Machine-learned estimates follow: all values approximate what the named method would give, and none is a calculation or measurement. Some random noise has been added.

The short answer is that the ML-estimated r2SCAN relaxed adhesion energy (work per area to split the interface, minimized over which surface keeps the impurity) for the Zn(0001)/antifluorite-type Li2O(110) boundary decorated with a sheet density of 1.2e15 B atoms per cm² (remark: not checked against measurements) is about 0.85 J/m2.
With ML-estimated HSE06, the binding energy for the first-neighbour pair formed by a single C atom replacing Ge and Hf on the Ge sublattice in germanium (remark: all defects neutral) is 1.4 eV.
At the ML-estimated HSE06 level, the trap binding energy (last interstitial only, all species neutral, positive if trapped) for one Co atom in an interstitial position bound to a vacancy with one Mg on neighbouring lattice sites in germanium is 2.0 eV.
For reference, the ML-estimated HSE06 interstitial trapping energy (energy before capture minus energy after, neutral charge states throughout) for the C2V cluster in germanium with the Pt_i defect attached is 4.3 eV.
Note on bulk 2H-WSe2 containing Ag at a site normally held by W and Br at a site normally held by Se as nearest neighbours: pairing energy (isolated neutral defects minus neutral pair, positive if bound) with ML-estimated HSE06 is 2.06 eV.
Modelling the Cd_Ga substitutional defect and vanadium at a site normally held by Ga in adjacent positions in the wurtzite GaN lattice with ML-estimated HSE06, one finds that the defect binding energy (pair and separate parts all uncharged, positive means bound) is 3.4 eV.
If ML-estimated r2SCAN+rVV10 is used for rhombohedral perovskite-type LaAlO3(11-20) covered first with S at 1/2 monolayer coverage and then with V(110) (remark: this method failed a lab check: a work of adhesion's change between two substrates), the resulting relaxed adhesion energy (work per area to split the interface, minimized over which surface keeps the impurity) is 1.0 J/m².
The table lists the ML-estimated r2SCAN+rVV10 relaxed adhesion energy (work per area to split the interface, minimized over which surface keeps the impurity) for the Ru(0001)/YVO4(100) (zircon structure) junction incorporating C at a coverage of 1/2 ML (remark: this method failed a lab check: a work of adhesion's change between two substrates) as 0.76 J/m².
For the energy of segregation (dopant at the optimal interface site minus dopant in the semiconductor) for an extra Sc atom between lattice sites at the plane of contact between BaSi6 and Si(001) (remark: an idealized interface), the ML-estimated r2SCAN value is -1.7 eV.
ML-estimated r2SCAN predicts the interface segregation energy for an interface between Ti3Rh5 and Si(111) containing the Mg_Si substitutional defect (remark: an idealized interface) to be -2.6 eV.
ML-estimated r2SCAN puts the work of separation after relaxation for the Sb(0001)/TiSi2(001) (C54 structure) interface with 3.6e14 atoms/cm² of O (remark: not checked against measurements) at about 0.31 J/m².
With ML-estimated HSE06, the pair dissociation energy (energy needed to split the neutral pair into isolated neutral defects) for SrTiO3 (I4/mcm) in which a vacant Sr site has captured C at an interstitial site is about 2.9 eV.
ML-estimated r2SCAN | the Na_i defect at the interface that Si(111) forms with Mo3P (remark: an idealized interface) | interface segregation energy | -0.84 eV
The neutral-state binding energy that ML-estimated HSE06 assigns to Fe at an interstitial site in the first coordination shell of the La-on-Ge substitution in Ge (Fd-3m) is 2.1 eV.
In the case of a defect pair in Ge with S at a site normally held by Ge next to Fe on a host lattice site, the binding energy (separated minus paired, all defects neutral) from ML-estimated HSE06 is 2.1 eV.
When the interface between Ga(010) and AlF3(10-10) (rhombohedral trifluoride structure) containing 5.0e14 atoms/cm² of N (remark: not checked against measurements) is treated with ML-estimated r2SCAN, the interfacial work of separation is about 0.1 J/m².
For the Sb_O substitutional defect next to B at a site normally held by Ge in GeO2 (P42/mnm), the pair binding energy (energy of the isolated neutral defects minus that of the neutral pair) at the ML-estimated HSE06 level of theory is about 3.5 eV.
With the ML-estimated r2SCAN functional, the segregation energy (final minus initial energy as the dopant leaves the semiconductor interior for the best interface site) for the amorphous Hf0.5Zr0.5O1.45N0.36/Si(001) interface with a single Ag interstitial (remark: an idealized interface; a learned potential made the glass) works out to -1.6 eV.
